Values estimated by a neural network for materials that may not exist.

[ML-r2SCAN] Sb3OTe3 (P63/m): resistivity ρ at 300 K = 76 μΩ·cm
[ML-r²SCAN+rVV10 with HSE06 band edges] CuZn (110) on a rock salt-structured LiCl (110) substrate: n-type Schottky barrier height = 4.11 eV
[ML-r²SCAN on a learned potential's paths] SrCoSi2Ag4S8 (P21/c), Ag migration by the interstitial mechanism, charge: 1, path: the easiest: migration energy barrier = 0.11 eV
[ML-r2SCAN] Mo (molybdenum) (Im-3m), dilute Ag impurity: enthalpy of dissolution of the solute from its elemental form = 1.98 eV
[ML-HSE06 with spin-orbit coupling] Cs3Sc2InTe6 (Cc): predicted VBM–CBM gap = 1.85 eV
[ML-r²SCAN+rVV10 with HSE06 band edges] Ag (111) on a wurtzite-structured BeO (11−20) substrate: n-type Schottky barrier height = 4.98 eV
[ML-HSE06] CaNiO3 (Cmcm), (010) facet, from the bulk band edges: ionization energy = 5.40 eV
[ML-r²SCAN+rVV10] P63/mmc AlTi4N3(0001) on P6/mmm YSi2(11-20) (remark: this method failed a lab check): interface separation energy = 3.65 J/m^2
[ML-r²SCAN+rVV10 with HSE06 band edges] Fd-3m C(110) on F-43m GaP(100): valence band step from GaP to C = -0.29 eV
[ML-r²SCAN+U and HSE06] VSb(PO4)2 (P21/m): static ε_r = 10.5
[ML-r2SCAN] SrCa3Ti3VN8 (Cm): resistivity ρ at 300 K = 83 μΩ·cm
[ML-r²SCAN+rVV10] NaBa2Cu3S5 (C2/m), Ba and S on each other's sites, charge: 0: site-exchange energy for two neighboring atoms = 4.36 eV
[an ML model of a dielectric-dependent hybrid+SOC] NaTaO3/CaZrxSn1−xO3 (x = 0.75) interface, (001) orientation, at the in-plane lattice constant of YAl0.25Lu0.75O3 (remark: this method failed a lab check): valence band step from CaZr0.75Sn0.25O3 to NaTaO3 = 0.40 eV
[ML-r2SCAN] Be4BPTe4 (R3m), (21-31) facet: ionization energy = 5.16 eV
[ML-r2SCAN] amorphous SiO2/HfO2 stack with an oxide layer whose cations are 75% gallium and 25% barium (remark: a learned potential made the glass; this method failed a lab check; the HfO2 is largely crystalline): gate threshold voltage shift = -0.409 V
[ML-HSE06] La2O3 (lanthanum sesquioxide) (Ia-3), O vacancy (V_O) (remark: further charges may be stable): acceptor ionization energy (0/-) = 4.65 eV